amorphous Si91Sc9 oxynitride with 83% N / ML-r²SCAN+rVV10 (remark: a learned potential made the glass) / volumetric mass density: 3.03 g/cm^3
amorphous Ba46La41Al13 oxide / ML-r²SCAN+rVV10 (remark: a learned potential made the glass) / ΔEf: -3.29 eV atom⁻¹
interface between HfC and c-BN(001) / ML-r²SCAN with HSE06 band edges (remark: this method failed a lab check) / Schottky barrier to the conduction band: 2.93 eV
Al(111) in contact with GeO2(101) (rutile type) / ML-r²SCAN+rVV10 (remark: this method failed a lab check) / ideal work of separation (W_sep): 2.22 J/m²
interface between YAu and AlN(000-1) / ML-r²SCAN with HSE06 band edges (remark: this method failed a lab check) / Schottky barrier to the conduction band: 2.08 eV
cubic ZnCo3P [Pm-3m, #221], neutral point defect V_Co, Co-rich regime / ML-r²SCAN / formation energy E_f: 0.34 eV
KNaCu6S4 [P-3m1], F on S's site, in the growth that favours it most / ML-r²SCAN+rVV10 with HSE06 band edges (remark: further charges may be stable) / E_form (EF at midgap): 2.25 eV
Sc2PtAl3 [P63/mmc], (10-13) surface / ML-r²SCAN / E_vac − EF: 3.78 eV